Estimates, from a fitted model

Table. ML-estimated volume per atom [Å³ per atom].
Eu2I2O7Ta2 is 17.2
La-In-Ru compound LaIn5Ru is 24
LiMgH6N3 is 8.7
Cl2HLa is 23
K6S5Te6 is 32
H2O2Sr is 12.0
B6La3Li9O20Si is 10.4
Ba2CeFO9Pt3 is 14.4
As2BDy7O17 is 12.9
AgBrCl8In6P2 is 27
YTm3Fe4O12 (yttrium thulium iron oxide) is 11.3
Sr15TiO17 (strontium titanium oxide) is 16.6
CoO8PbS2 is 12.5
Ba2NF is 23
IrTi2S (iridium titanium sulfide) is 15.2
CrH2AsC4O4 is 14.1